At the ML-HSE06 level, ZnSi2CN2 in Cm, #8 shows an estimated electronic band gap of 4.06 eV.
According to ML-r2SCAN+U, InAl2TiO6 in R-3, #148 has a valence-band hole effective mass of 11.6 m0.
At the ML-r2SCAN level, Sc2Ge2O7 in P21/c (remark: without LO-TO splitting) shows a maximum zone-center phonon frequency (no LO-TO splitting) of 971 cm^-1.
At the ML-r2SCAN level, Ti2Ga3 on an AlN(000-1) substrate shows an interfacial energy per unit area (γ_int) of 2.09 J/m2.
According to ML-r2SCAN, HfZr2AlVCr8Fe in I4/m has a Drude plasma energy ħΩ_p of 1.97 eV.
At the ML-r2SCAN+rVV10 level, the Zn(0001)/ML Bi2Te3 junction shows a rigid work of separation of 0.45 J/m2.
At the ML-r2SCAN level, Nb5CoSn2 in C2/m, #12 shows a shear modulus of 69 GPa.
According to ML-r2SCAN+U, LiIn2Ni4PO10 in P3m1, #156 has a formation energy of -1.70 eV/atom.
According to ML-r2SCAN, BaMo2AlSi in Imm2, #44 has a shear modulus of 43.2 GPa.
At the ML-r2SCAN level, the (110) surface of ScZrAs in F-43m shows an E_surf of 1.24 J/m2.
At the ML model of a dielectric-dependent hybrid with spin–orbit coupling level, the BiScO3/K0.5Na0.5Nb0.5Sb0.5O3 interface, strained to KSbO3 (001) (remark: this method failed a lab check) shows an E_v(first layer) - E_v(second layer) of 1.18 eV.
According to ML-HSE06 with spin–orbit coupling, the InP/In0.3125Al0.6875As0.875P0.125 interface, strained to InP (001) (remark: this method failed a lab check) has an E_c(second layer) - E_c(first layer) of 0.52 eV.
According to ML-r2SCAN, a neutral mercury vacancy (VHg) in Rb2HgF4 in I4/mmm, #139 (Hg-rich regime) has an E_form of 3.70 eV.
At the ML-r2SCAN+rVV10 level, MgBeSe7I14Cl18 in P-1 shows a valence-band hole effective mass of 3.8 m0.
At the ML-r2SCAN+rVV10 level, Bi8Se3(01-15) surface in R-3m, #166 shows a work function Φ of 4.14 eV.
According to ML-r2SCAN+rVV10, Cs6At2HPb2I7 in P31c, #159 has an electron effective mass m* of 0.56 m0.
According to ML-r2SCAN+U, NiVO4 in I4_1md, #109 has a valence-band hole effective mass of 1.71 m0.
According to ML-r2SCAN+rVV10 with HSE06 band edges, the Al(111)/ML BiOBr junction (remark: this method failed a lab check) has an electron Schottky barrier of -0.36 eV.
At the ML-r2SCAN with HSE06 band edges level, Ru2B3 on BeTe(110) (remark: this method failed a lab check) shows an electron Schottky barrier of 1.55 eV.
At the ML-r2SCAN level, YZn3Ga2(100) surface in C2/m, #12 shows a work function Φ of 4.15 eV.
According to ML-HSE06 with spin–orbit coupling, the Al0.5625Ga0.4375As/In0.0625Al0.9375As0.9375P0.0625 interface, strained to In0.625Ga0.375P (001) (remark: this method failed a lab check) has an E_c(second layer) - E_c(first layer) of -0.21 eV.
At the ML-r2SCAN level, FeNi6Si in Fm-3m shows a Drude plasma energy ħΩ_p of 3.70 eV.
At the ML model of a dielectric-dependent hybrid with spin–orbit coupling level, PbHfO3/SrSnO3 on BiInO3(001) (remark: this method failed a lab check) shows an E_v(first layer) - E_v(second layer) of 1.33 eV.
According to ML-HSE06 with spin–orbit coupling, the In0.4375Al0.5625As0.5625P0.4375/In0.75Ga0.25As interface, strained to In0.625Al0.375As (110) (remark: this method failed a lab check) has an E_v(first layer) - E_v(second layer) of -0.40 eV.